# Values estimated by a neural network for materials that may not exist (not simulated directly)

formula, method, remark, average coordination number
Fe0.58Mo0.3H0.12 glass (2.205 g/cm3), ML-r2SCAN+rVV10, a learned potential made the glass; the potential biases the coordination, 10.0
amorphous Sb30Ti3Se63W4, ML-r2SCAN+rVV10, a learned potential made the glass, 2.8
"Si-H glass (22 at.% H, balance Si, 2.361 g/cm3)", ML-r2SCAN+rVV10, a learned potential made the glass; the potential biases the coordination, 4.0
Co0.8W0.09B0.11 glass, ML-r2SCAN, a learned potential made the glass, 12.4
amorphous Ti43Zr37Y20, ML-r2SCAN, a learned potential made the glass, 12.0
As0.35Sb0.37Se0.28 glass, ML-r2SCAN+rVV10, a learned potential made the glass, 2.8
amorphous B74H26 at 1.910 g/cm³, ML-r2SCAN+rVV10, a learned potential made the glass; the potential biases the coordination, 6.1
Si0.6O0.07H0.33 glass (2.268 g/cm3), ML-r2SCAN+rVV10, a learned potential made the glass; the potential biases the coordination, 3.8
Co0.51Al0.28Si0.08B0.13 glass, ML-r2SCAN, a learned potential made the glass, 11.8
Nb0.11H0.89 glass, ML-r2SCAN, a learned potential made the glass, 7.2
amorphous Ti77Ta10Si4Pd9, ML-r2SCAN, a learned potential made the glass, 12.2
Al0.13Te0.87 glass, ML-r2SCAN+rVV10, a learned potential made the glass, 2.6
amorphous Se27As23Te50, ML-r2SCAN+rVV10, a learned potential made the glass, 2.3
Fe0.64Cu0.12Si0.24 glass, ML-r2SCAN, a learned potential made the glass, 12.4
"Si-H-N-C glass (18 at.% H, 15 at.% N and 12 at.% C, balance Si, 2.290 g/cm3)", ML-r2SCAN+rVV10, a learned potential made the glass; the potential biases the coordination, 3.7
"Si–B–C glass (25 at.% Si, 8 at.% B and 67 at.% C, 2.921 g/cm3)", ML-r2SCAN+rVV10, a learned potential made the glass; the potential biases the coordination, 3.8